Surrogate-model predictions

{"compound": "rhodium (111)/Zr-terminated zirconium tin carbide (0001) (211 MAX type)", "method": "estimated r²SCAN+rVV10", "remark": "this method has passed no lab check, and failed one on pairs that react", "work of separation [J m-2]": 5.4}
{"compound": "vanadium (110)/potassium chloride (110) (rock salt type)", "method": "estimated r²SCAN+rVV10", "remark": "this method failed a lab check: a work of adhesion's change between two substrates", "work of separation [J m-2]": 0.6}
{"compound": "lanthanum (111)/Ca-terminated calcium stannate (010) (orthorhombic perovskite type)", "method": "estimated r²SCAN+rVV10", "remark": "this method failed a lab check: a work of adhesion's change between two substrates", "work of separation [J m-2]": 1.5}
{"compound": "film of trivanadium silicide (100) on neodymium phosphate (010)", "method": "estimated r²SCAN+rVV10", "remark": "this method failed a lab check: work of separation", "work of separation [J m-2]": 1.3}
{"compound": "film of dimolybdenum nitride (001) on ytterbium (100)", "method": "estimated r²SCAN+rVV10", "work of separation [J m-2]": 2.1}
{"compound": "film of titanium aluminide (101) on ThNiSn (110)", "method": "estimated r²SCAN+rVV10", "remark": "this method failed a lab check: work of separation", "work of separation [J m-2]": 2.4}
{"compound": "film of fcc cobalt (100) on nickel germanide (011)", "method": "estimated r²SCAN+rVV10", "work of separation [J m-2]": 3}
{"compound": "film of dysprosium dihydride (111) on hexagonal gallium nitride (0001)A", "method": "estimated r²SCAN+rVV10", "remark": "this method failed a lab check: work of separation", "work of separation [J m-2]": 2.8}
{"compound": "film of δ-NbN (100) on ThNi2 (10-10)", "method": "estimated r²SCAN+rVV10", "work of separation [J m-2]": 2.9}
{"compound": "film of zinc aluminate (100) on potassium nickel trifluoride (100)", "method": "estimated r²SCAN+rVV10", "work of separation [J m-2]": 1.6}
{"compound": "film of lithium (110) on lanthanum yttrium oxide (100)", "method": "estimated r²SCAN+rVV10", "remark": "this method failed a lab check: work of separation", "work of separation [J m-2]": 1.1}
{"compound": "Pm-3m LaPd3(111) on P6/mmm YCu5(10-10)", "method": "estimated r²SCAN+rVV10", "work of separation [J m-2]": 2.6}
{"compound": "film of terbium monotelluride (100) on chromium monoboride (111)", "method": "estimated r²SCAN+rVV10", "work of separation [J m-2]": 1.8}
{"compound": "film of gold (100) on magnesium metagermanate (110)", "method": "estimated r²SCAN+rVV10", "remark": "this method failed a lab check: work of separation", "work of separation [J m-2]": 0.7}
{"compound": "film of Si3Ge (112) [diamond structure (110)] on LaAsTe (001)", "method": "estimated r²SCAN+rVV10", "work of separation [J m-2]": 1.2}
{"compound": "film of titanium disilicide (001) (Cmcm) on NbIr (110)", "method": "estimated r²SCAN+rVV10", "work of separation [J m-2]": 4.2}